Output of a DFT surrogate (not first-principles results):

Q: What does ML-r2SCAN with HSE06 band edges give for Cl_O in t-LaNbO₄ (growth conditions most conducive to defect formation) (remark: further charges may be stable)?
A: The defect formation enthalpy with the Fermi energy at midgap is 1.1 eV.

Task: estimate the ML model of the study of a defect (r2SCAN, against HSE06's band edges) result for Hᵢ in LiScZrSn₂Ta₂O₁₃ (space group P2₁) (remark: further charges may be stable).
Answer: E_f(defect) at EF = (EV + EC)/2 for the most favorable chemical potentials -0.1 eV

Task: estimate the ML model of the study of a defect (r2SCAN+rVV10, against HSE06's band edges, with one trapped carrier's self-interaction removed) result for F_Te in LaTeI (space group Pnma) (remark: further charges may be stable).
Answer: E_f(defect) at EF = (EV + EC)/2 for the most favorable chemical potentials 0.6 eV

Q: What does an ML model of the study of a defect (r2SCAN, against HSE06's band edges) give for P on S's site in Cu2ZnIn2S5 (space group Cm) (remark: further charges may be stable)?
A: The E_f(defect) at EF = (EV + EC)/2 for the most favorable chemical potentials is 0.7 eV.

Q: What does an ML model of the study of a defect (r2SCAN, against HSE06's band edges) give for Clᵢ in CsKNaPO₄ (space group P2₁3) (remark: further charges may be stable)?
A: The E_f(defect) at EF = (EV + EC)/2 for the most favorable chemical potentials is 2.2 eV.

Task: estimate the ML model of the study of a defect (r2SCAN+rVV10, against HSE06's band edges) result for Hᵢ in Ge₂B₂O₇ (space group C2) (remark: further charges may be stable).
Answer: E_f(defect) at EF = (EV + EC)/2 for the most favorable chemical potentials 0.8 eV

Q: What does ML-r2SCAN+rVV10 with HSE06 band edges give for interstitial W in WTe2 (space group P63/mmc) (in the growth that favours it most) (remark: further charges may be stable)?
A: The defect formation enthalpy with the Fermi energy at midgap is 3.8 eV.

Task: estimate the ML-r2SCAN+rVV10 with HSE06 band edges result for Co_Mg in intermetallic SrMg₂Bi₂ (space group P-3m1) (growth conditions most conducive to defect formation) (remark: further charges may be stable).
Answer: defect formation enthalpy with the Fermi energy at midgap 1.4 eV

Q: What does ML-r2SCAN+rVV10 with HSE06 band edges give for Sb on Se's site in In3AsSe6 (space group P-1) (in the growth that favours it most) (remark: further charges may be stable)?
A: The defect formation enthalpy with the Fermi energy at midgap is 1.3 eV.

Task: estimate the ML-r2SCAN with HSE06 band edges result for Hᵢ in Mg₂Si₂AsP₃ (space group C2) (growth conditions most conducive to defect formation) (remark: further charges may be stable).
Answer: defect formation enthalpy with the Fermi energy at midgap 1.4 eV

Task: estimate the ML-r2SCAN with HSE06 band edges result for F_S in Cu₂B₂SeS₃ (space group C2) (growth conditions most conducive to defect formation) (remark: further charges may be stable).
Answer: defect formation enthalpy with the Fermi energy at midgap 2.1 eV

Q: What does ML-r2SCAN with HSE06 band edges give for Mo on Ge's site in Cu2ZnGeS4 (space group I-4) (in the growth that favours it most) (remark: further charges may be stable)?
A: The defect formation enthalpy with the Fermi energy at midgap is 1.5 eV.

Q: What does ML-r2SCAN with HSE06 band edges give for Oᵢ in Ca₂CdO₂Cl₂ (space group C2/m) (growth conditions most conducive to defect formation) (remark: further charges may be stable)?
A: The defect formation enthalpy with the Fermi energy at midgap is 1.9 eV.

Task: estimate the ML-r2SCAN+rVV10 with HSE06 band edges result for Sᵢ in mercury cadmium sulfide HgCd₂S₃ (space group Cc) (growth conditions most conducive to defect formation) (remark: further charges may be stable).
Answer: defect formation enthalpy with the Fermi energy at midgap 1.5 eV

Task: estimate the ML-r2SCAN+rVV10 with HSE06 band edges result for Te vacancy in CdAg2SnGe2Te7 (space group I-42m) (in the growth that favours it most) (remark: further charges may be stable).
Answer: defect formation enthalpy with the Fermi energy at midgap 1.3 eV

Task: estimate the ML model of the study of a defect (r2SCAN, against HSE06's band edges) result for Pᵢ in barium calcium silicide BaCaSi (space group Pnma) (remark: further charges may be stable).
Answer: E_f(defect) at EF = (EV + EC)/2 for the most favorable chemical potentials 1.5 eV